Estimated by a model fitted to DFT

compound	symmetry	case	method	remark	result
diamond cubic Si	Fd-3m	Cl_Si substitution paired with a Ni atom at an interstitial site	ML-estimated HSE06	shallow levels aren't counted	(+3/+2) level measured from the valence band maximum 0.12 eV
bulk hexagonal BN	-	Cl at a N site paired with substitutional Sn on the B sublattice	surrogate HSE06	shallow levels aren't counted	+1/0 level relative to the VBM 4.67 eV
bixbyite In2O3	-	interstitial Cu and Zr at a site normally held by In on neighbouring sites	ML-estimated HSE06	shallow levels aren't counted	+3/+2 level, VBM-referenced 1.03 eV
wurtzite GaN	P63mc	vacancy of Ga next to interstitial Li	surrogate HSE06	shallow levels aren't counted	thermodynamic charge transition level (+1/0) from the valence band 0.67 eV
bixbyite Y2O3	-	extra H atom between lattice sites immediately neighbouring S occupying one O site	surrogate HSE06	shallow levels aren't counted	(+1/-1) level measured from the valence band maximum 3.58 eV
wurtzite AlN	-	As_N-Ba_Al pair	ML-predicted HSE06	shallow levels aren't counted	location of ε(+1/0) above the valence band edge 1.97 eV
SiGe, ordered as zinc blende (the real alloy is random)	-	Pd on the Si sublattice in the first coordination shell of Ru substituting for Ge	ML-HSE06	shallow levels aren't counted	transition level above valence band (+2/+1) 0 eV
crystalline InGaZnO4, with Ga and Zn ordered in rows	-	Al_Zn-N_i pair	surrogate HSE06	shallow levels aren't counted	transition level above valence band (+1/0) 1.57 eV